Formula	Symmetry	Method	Onset of direct absorption at 1 per μm [eV]
orthorhombic Mg₂NbN₃	Cmc2₁, no. 36	ML-r²SCAN shifted to the HSE06 gap	4.2